A fitted model's guesses for materials that may not exist (not simulated directly).

Zr0.8Hf0.2O1.71N0.19 on top of 3C-SiC
functional: ML-r²SCAN with hybrid band edges
remark: a learned potential made the glass; this method failed a lab check
conduction-band offset ΔEc (insulator relative to the semiconductor): 1.7 eV